Machine-learning estimates, not calculations

{"formula": "InGaZnO4", "sg": "P2/m", "case": "complex of a K_Zn substitution and substitutional Sr on the Zn sublattice, an ordered alloy", "xc": "estimated HSE06", "remark": "shallow levels aren't counted", "+1/0 level relative to the VBM [eV]": 0.67}
{"formula": "TiO2", "sg": "I41/amd", "case": "antimony migration by the interstitial mechanism, anatase, charge +3", "xc": "ML-estimated r2SCAN", "long-range migration barrier [eV]": 1.3}
{"formula": "4H-SiC", "case": "single Cl atom replacing C with a single Cl atom replacing C as its nearest neighbour", "xc": "ML-predicted HSE06", "remark": "shallow levels aren't counted", "thermodynamic +4/+3 level above the valence band [eV]": 1.36}
{"formula": "In2O3", "sg": "Ia-3", "case": "P on the O site paired with a O vacancy carrying total charge +3, bixbyite", "xc": "ML-predicted HSE06", "migration barrier [eV]": 2.1}
{"formula": "2H-MoS2", "case": "Ca_Mo-Na_i pair", "xc": "ML-estimated HSE06", "remark": "shallow levels aren't counted", "thermodynamic charge transition level (0/-1) from the valence band [eV]": 0.2}
{"formula": "SiGe, ordered as zinc blende (the real alloy is random)", "case": "Al_Ge-F_i complex", "xc": "ML-HSE06", "remark": "shallow levels aren't counted", "transition level above valence band (0/-2) [eV]": 0.92}
{"formula": "diamond", "case": "complex of a single Cu interstitial and one S atom in place of a host C atom at nearest-neighbour separation", "xc": "ML-predicted HSE06", "binding energy with the Fermi level at the valence band's top [eV]": -2.4}
{"formula": "diamond cubic Si", "sg": "Fd-3m", "case": "Pd in place of one Si atom next to Te replacing a Si atom", "xc": "ML-HSE06", "stabilization energy of the pair in Pd_Si(-1) + Te_Si(+1) → Pd_Si–Te_Si(0) [eV]": 1.5}
{"formula": "α-Al2O3", "case": "complex of substitutional Sn on the Al site and substitutional Si on the Al site at nearest-neighbour separation", "xc": "ML-predicted HSE06", "charge-conserving binding energy for Si_Al(-3) + Sn_Al(-1) → Si_Al–Sn_Al(-4) [eV]": 0.44}
{"formula": "MgO", "sg": "Fm-3m", "case": "C at an O site next to N in place of one O atom", "xc": "estimated HSE06", "remark": "shallow levels aren't counted", "+1/0 transition level relative to the CBM (downward) [eV]": 3.4}
{"formula": "cubic Sc2O3", "sg": "Ia-3", "case": "B at a site normally held by Sc as a nearest neighbour of Zr at a site normally held by Sc", "xc": "surrogate HSE06", "remark": "shallow levels aren't counted", "(+2/+1) level measured from the valence band maximum [eV]": 0.48}
{"formula": "m-HfO2", "case": "1NN complex of the Nb-on-Hf substitution with Ta occupying one Hf site", "xc": "estimated HSE06", "remark": "shallow levels aren't counted", "ε(+1/0) − E_V [eV]": 4.25}